At the ML-r²SCAN level, Y₂CaSi₃ (Pmm2, no. 25) shows a formation energy of -0.76 eV/atom.